P3121 Te(10-10) on Pnma LaBO3(101) / ML-r²SCAN+rVV10 (remark: this method failed a lab check) / work of separation W$_{sep}$ 0.36 J/m2